{"compound": "a-Zr–Bi–Se (33 at.% Zr, 22 at.% Bi and 45 at.% Se)", "method": "ML-r2SCAN", "remark": "a learned potential made the glass", "static dielectric constant ε0": 25}
{"compound": "bilayer Li2WSe4", "method": "ML-r2SCAN+rVV10", "remark": "this method failed a lab check", "work of adhesion [J/m²]": 0.20}
{"compound": "V6MoTc2(101) surface", "space_group": "I4/mmm, #139", "method": "ML-PBEsol", "work function φ [eV]": 4.0}
{"compound": "Ti15SnO32(110) surface", "space_group": "P-4m2, #115", "system": "from the bulk band edges", "method": "ML-HSE06", "IP [eV]": 7.9}
{"compound": "Zn2TaN3", "space_group": "Cmc21", "system": "Fe on Zn's site", "method": "ML-HSE06", "remark": "further charges may be stable", "ε(+/0) − Ev [eV]": 1.8}
{"compound": "Se9H3Mg2FI6", "space_group": "C2/c", "method": "ML-HSE06", "predicted bandgap [eV]": 2.1}
{"compound": "monolayer Sb2Te3 on Pd(100)", "method": "ML-r2SCAN+rVV10 with HSE06 band edges", "remark": "this method failed a lab check", "n-type SBH [eV]": 0.0}
{"compound": "Ti3Ge7TcSiF32", "space_group": "Cm", "method": "ML-r2SCAN+rVV10", "predicted bandgap [eV]": 1.9}
{"compound": "a-Zn-Sn-In-O (cation ratio Zn:Sn:In = 55:34:11)", "method": "ML-r2SCAN+rVV10", "remark": "a learned potential made the glass", "mass density ρm [g cm⁻³]": 6.2}
{"compound": "bilayer TaPdBr5", "method": "ML-r2SCAN+rVV10", "remark": "this method failed a lab check", "work of adhesion [J/m²]": 0.22}
{"compound": "Mn2Cd3SeO4", "space_group": "Cmc2_1, #36", "method": "ML-r2SCAN", "electronic dielectric permittivity εel (r2SCAN meta-GGA)": 6.2}
{"compound": "BiGaS3(010) surface", "space_group": "Cmc2_1, #36", "method": "ML-r2SCAN+rVV10", "IP [eV]": 6.6}
{"compound": "AlSb", "space_group": "Imm2", "method": "ML-HSE06", "ε∞": 10}
{"compound": "Pmc21 ScAlN2(010) [wurtzite (10-10)] on Pmn21 Te2SO7(010)", "method": "ML-r2SCAN+rVV10 with HSE06 band edges", "valence band offset (ScAlN2 relative to Te2SO7) [eV]": 2.8}
{"compound": "P63mc CdSe(11-20) on Pm-3m CsPbBr3(100)", "method": "ML-r2SCAN+rVV10", "remark": "this method failed a lab check", "interfacial work of separation [J/m²]": 0.4}
{"compound": "amorphous As95Sc5 oxide", "method": "ML-r2SCAN", "remark": "a learned potential made the glass", "predicted band gap Eg including band-tail states [eV]": 3.2}
{"compound": "Ba6Sr2I12Br3Cl", "space_group": "C2/m, #12", "method": "ML-r2SCAN+rVV10", "shear modulus [GPa]": 7}
{"compound": "K2RhF6", "space_group": "P-3m1", "system": "at 300 K", "method": "ML-r2SCAN", "lattice thermal conductivity without isotope scattering [W/mK]": 1.0}
{"compound": "MnSbMoPRh2(101) surface", "space_group": "P4/mbm, #127", "method": "ML-r2SCAN", "surface energy [J/m²]": 1.3}
{"compound": "RbMgMoWO6", "space_group": "P4/mmm, #123", "method": "ML-r2SCAN", "B0 [GPa]": 166}
{"compound": "1L-ZrNCl/ZrSiSe interface", "method": "ML-r2SCAN+rVV10 with HSE06 band edges", "remark": "this method failed a lab check", "n-type SBH [eV]": 0.4}
{"compound": "a-ZrNbOx (Zr:Nb = 64:36)", "method": "ML-r2SCAN+rVV10", "remark": "a learned potential made the glass", "elastic modulus (E) [GPa]": 116}
{"compound": "La8As3Se2S2", "space_group": "R-3, #148", "method": "ML-r2SCAN", "room-temperature resistivity [micro-ohm cm]": 43}
{"compound": "LaSi2 on Ge(110)", "method": "ML-r2SCAN with HSE06 band edges", "remark": "this method failed a lab check", "n-type SBH [eV]": 0.6}